Estimated by a model fitted to DFT

estimated r2SCAN predicts that vacancy-assisted La on Cd sites (with V_Cd) in the -1 charge state in CdTe (zinc-blende) has a kinetic barrier to long-range diffusion of 1.43 eV.
ML-HSE06 predicts that the nearest-neighbour configuration of the Li-on-Ga substitution and Se occupying one N site in wurtzite GaN (space group P63mc) has a binding energy (positive if they attract) (Li_Ga(-1) + Se_N(+1) → Li_Ga–Se_N(0)) of 1.43 eV.
estimated HSE06 gives the In_Zr-La_Hf pair in Hf0.5Zr0.5O2 in hafnia's polar orthorhombic form, with Hf and Zr in alternate (001) planes a stabilization energy of the pair in In_Zr(0) + La_Hf(0) → In_Zr–La_Hf(0) of 0.9 eV.
surrogate HSE06 gives a H_i interstitial beside an In_Al substitution in wurtzite AlN a binding energy (positive if they attract) (between neutral defects) of 0.05 eV.
estimated HSE06 gives As on Si's site next to interstitial Fe in diamond cubic Si (space group Fd-3m) (remark: shallow levels aren't counted) a E_C − ε(+2/+1) of 0.85 eV.
ML-estimated HSE06 predicts that a complex of antimony at a lanthanum site and a missing lanthanum atom in hexagonal La2O3 has a defect-pair binding energy for Sb_La(-2) + v_La(-3) → Sb_La–v_La(-5) of -0.4 eV.
ML-HSE06 predicts that the nearest-neighbour pair of La occupying one Hf site and interstitial Na in monoclinic HfO2 (space group P21/c) has a binding energy (positive if they attract) (between neutral defects) of 5.14 eV.
ML-HSE06 gives the nearest-neighbour pair of Ba on the Ti sublattice and a single Ni interstitial in rutile TiO2 a charge-conserving binding energy for Ba_Ti(+1) + Ni_i(+2) → Ba_Ti–Ni_i(+3) of 0.1 eV.
surrogate HSE06 gives substitutional titanium on the aluminum sublattice beside a Nb_Al substitution in α-Al2O3 (space group R-3c) a pair binding energy at total charge 0 of 0.59 eV.
surrogate hybrid DFT (HSE06) predicts that a vacancy of C next to interstitial vanadium (V, which isn't a vacancy) in C (space group Fd-3m) has an E_bind for Fermi energy at the valence band edge (positive = bound) of 4.66 eV.
ML-HSE06 gives W migration by the interstitial mechanism in BeO (space group P63mc) (wurtzite, charge +6) a migration barrier of 2.94 eV.
ML-predicted HSE06 predicts that interstitial Co directly beside an interstitial Be atom in zinc-blende GaP (space group F-43m) has a Fermi-level-dependent binding energy at the conduction band's bottom of 0.56 eV.
surrogate HSE06 predicts that Ca on Zn's site next to Cd on Zn's site in B4 ZnO has an association energy for Ca_Zn(0) + Cd_Zn(+1) → Ca_Zn–Cd_Zn(+1) of 0.05 eV.
ML-estimated HSE06 predicts that the Te_Se-V_Se pair in the +2 charge state in ZnSe (zinc-blende) has a long-range migration barrier of 1.85 eV.
ML-estimated HSE06 gives B on Si's site next to interstitial Ni in 3C-SiC a defect-pair binding energy for B_Si(0) + Ni_i(+1) → B_Si–Ni_i(+1) of 1.89 eV.
ML-HSE06 predicts that Zn replacing Si adjacent to a vanadium interstitial in zircon (ZrSiO<sub>4</sub>) (remark: shallow levels aren't counted) has a (1-/2-) double acceptor level above the valence band of 5.84 eV.
ML-HSE06 predicts that the Nb_Sn-Si_O complex in cassiterite (SnO2) has a fixed-charge binding energy (q = 0) of 0.84 eV.
surrogate HSE06 gives I on As's site next to La on B's site in cubic BAs (space group F-43m) (remark: shallow levels aren't counted) a transition level above valence band (+2/0) of 1.4 eV.
ML-predicted HSE06 predicts that a complex of a C atom occupying a N site and interstitial Fe in sinoite (Si2N2O) has a binding energy (positive if they attract) (C_N(0) + Fe_i(+1) → C_N–Fe_i(+1)) of 1.13 eV.
ML-HSE06 gives the first-neighbour pair formed by Mn at an interstitial site and substitutional In on the Si site in beta-Si3N4 (space group P63/m) (remark: shallow levels aren't counted) a thermodynamic charge transition level (-1/-2) from the valence band of 5.45 eV.
ML-predicted HSE06 predicts that the nearest-neighbour configuration of Al substituting for Ga and C at a site normally held by Ga in β-Ga2O3 (space group C2/m) has a neutral-state association energy of 0.05 eV.
ML-predicted HSE06 predicts that an interstitial Na atom directly beside an interstitial C atom in B1 MgO (remark: shallow levels aren't counted) has a 0/-1 charge-state transition energy above the VBM of 4.76 eV.
estimated HSE06 predicts that the nearest-neighbour configuration of one P atom in place of a host O atom and a vacancy left by a missing In atom in bixbyite In2O3 (space group Ia-3) (remark: shallow levels aren't counted) has a +4/+2 thermodynamic level (from VBM) of 1.72 eV.
ML-estimated HSE06 predicts that a vacancy of O next to interstitial Fe in α-quartz SiO2 (space group P3221) (remark: shallow levels aren't counted) has a thermodynamic charge transition level (+3/+2) from the valence band of 0.79 eV.